All results below come from a machine-learned surrogate that estimates what the named method would give; none is a calculation or measurement. Some random noise has been added.

The estimated r2SCAN functional places the segregation energy (energy change on moving the dopant from inside the semiconductor to its most stable interface site) for the zinc interstitial at the interface that Si (001) forms with GdSi2 (remark: an idealized interface) at -2.2 eV.
The estimated r2SCAN value of the best-site segregation energy (interface minus semiconductor interior) for PdCu3 (relaxed from COD 5910109) on Si (110) with a single iron interstitial at the interface (remark: an idealized interface) is -1.73 eV.
For an extra silver atom between lattice sites at the boundary between Si (001) and a film of Cu (fcc) (remark: an idealized interface), the bulk-to-interface transfer energy (dopant energy at the best interface site minus that in the semiconductor) expected from estimated r2SCAN is -2.1 eV.
Applied to the F_i defect at the interface of Si (111) with an overlayer of V3Pd (remark: an idealized interface), estimated r2SCAN gives the best-site segregation energy as -2.3 eV.
The segregation energy (energy change on moving the dopant from inside the semiconductor to its most stable interface site) for one titanium atom in an interstitial position sitting between the Ca film and the Si (001) surface (remark: an idealized interface), according to estimated r2SCAN, is -0.6 eV.
[estimated r2SCAN] The dopant segregation energy (positive if the dopant prefers the semiconductor interior to every interface site) for the tellurium-on-Si substitution at an interface site in the Cr/Si (111) stack (remark: an idealized interface) is -1.7 eV.
For a system consisting of the copper interstitial at the interface of Si (111) with an overlayer of Pt2Ge (Fe2P type) (remark: an idealized interface), the estimated r2SCAN interfacial segregation energy (energy at the preferred interface site, taking the semiconductor interior as zero) is -1.8 eV.
The estimated r2SCAN functional places the segregation energy per atom (most stable interface position minus a position inside the semiconductor) for the F_i defect at the interface of LaGe on Ge (110) (remark: an idealized interface) at -3.06 eV.
Question: For an extra titanium atom between lattice sites at the interface of PdGa on Si (111) (remark: an idealized interface), what is the interfacial segregation energy in estimated r2SCAN? Answer: -1.60 eV.
